ML estimates for materials that may not exist.

1. amorphous Si22Sb24S54: ML-DFT-HSE06 (remark: a learned potential made the glass) predicted Eg excluding tail states 2.47 eV
2. amorphous La58Si34Sc8 oxynitride with 29% N: ML-DFT-r2SCAN (remark: a learned potential made the glass) predicted band gap Eg including band-tail states 3.02 eV
3. amorphous As13Si4Se83: ML-r²SCAN+D3 (remark: a learned potential made the glass) predicted Eg excluding tail states 1.66 eV
4. amorphous 68Al2O3·32La2O3: ML-DFT-r2SCAN (remark: a learned potential made the glass) predicted band gap Eg including band-tail states 4.12 eV
5. amorphous Ge28Se7S65: ML-r²SCAN+D3 (remark: a learned potential made the glass) predicted Eg excluding tail states 2.34 eV
6. amorphous Si48Y32Ta20 oxynitride with 23% N: ML-DFT-HSE06 (remark: a learned potential made the glass) predicted band gap Eg including band-tail states 4.03 eV
7. amorphous Mg0.56Si0.36Ti0.08O0.828N0.408: ML-DFT-HSE06 (remark: a learned potential made the glass) predicted band gap Eg including band-tail states 3.65 eV
8. amorphous Sb51Ti49 oxide: ML-DFT-r2SCAN (remark: a learned potential made the glass) predicted band gap Eg including band-tail states 2.72 eV
9. amorphous 56.1MgO·27.4La2O3·16.6TiO2: ML-DFT-r2SCAN (remark: a learned potential made the glass) predicted band gap Eg including band-tail states 3.56 eV
10. amorphous 82.2SiO2·8.1Sc2O3·9.7TiO2: ML-DFT-HSE06 (remark: a learned potential made the glass) predicted band gap Eg including band-tail states 4.94 eV
11. amorphous 93Ga2O3·7Al2O3: ML-DFT-HSE06 (remark: a learned potential made the glass) predicted band gap Eg including band-tail states 4.12 eV
12. amorphous Sc46Sr29Si25 oxynitride with 37% N: ML-DFT-r2SCAN (remark: a learned potential made the glass) predicted band gap Eg including band-tail states 2.79 eV